Task: estimate the ML-r²SCAN result for Ni5AlP2 (Immm).
Answer: predicted VBM–CBM gap 0.00 eV